Surrogate-model predictions for possibly hypothetical materials.

[ML-DFT (r2SCAN)] Ag3GaAlTa3 in C2/c, monoclinic: shear sound velocity = 2.1 km/s
[ML-DFT (r2SCAN)] Nb4O2SbP in P-6m2, hexagonal: shear sound velocity = 3.2 km/s
[ML-DFT (r2SCAN)] NaNi2S2 in I4/mmm: shear sound velocity = 2.6 km/s
[ML-DFT (r2SCAN)] Ca3SiH2 in Cmcm, orthorhombic: shear sound velocity = 3.8 km/s